| Formula | Theory | Remark | Predicted Tauc band gap [eV] |
|---|---|---|---|
| Si0.44Hf0.31B0.25O1.88 glass | ML-r²SCAN with HSE06's shift | a learned potential made the glass; this method failed a lab check | 6.2 |
| amorphous As88Ba12 oxynitride with 20% N | ML-r²SCAN with HSE06's shift | a learned potential made the glass; this method failed a lab check | 3.8 |